Formula  Space group  Case  Theory  Heat capacity at constant volume (Cv) [MJ/(m³ K)]
Zr5Ca3Sr2F30  No. 166  temp. 300 K  ML-DFT (r2SCAN)  2.6
YInP2O8  No. 119  temp. 300 K  ML-DFT (r2SCAN)  2.4
Cu2TeS2ICl2  No. 2  temp. 300 K  ML-r²SCAN+rVV10  1.6
yttrium orthovanadate  No. 8  temp. 300 K  ML-r²SCAN+U  2.3
KCa12Si4O26Se2F  No. 166  temp. 300 K  ML-DFT (r2SCAN)  2.3
LiScPdGe  F-43m  at 300 K  ML-DFT (r2SCAN)  2.4
Tl2TeO3  P-1  at 300 K  ML-DFT (r2SCAN)  1.8
calcium strontium orthosilicate  No. 11  temp. 300 K  ML-DFT (r2SCAN)  2.2